Estimated by a model fitted to DFT

## Si2N2O in Cmc21, Sr on Si's site next to a vacancy of Si
surrogate DFT-HSE06 results
Eb for Fermi energy at the valence band edge (energy released on pairing): 2.42 eV

## wurtzite BeO, Inᵢ migration, singly positive
ML-predicted DFT-HSE06 results
migration barrier: 1.01 eV

## zircon-type HfSiO₄, Si-site As neighboring a vacant O site
surrogate DFT-HSE06 results
Eb for neutral defects (energy released on pairing): 2.28 eV

## monoclinic ZrO₂, Zr-site Mn neighboring a Li interstitial defect
ML-predicted DFT-HSE06 results
Eb for (Mn_Zr-Liᵢ)⁰ formed from Mn_Zr¹⁻ + Liᵢ¹⁺ (energy released on pairing): 0.68 eV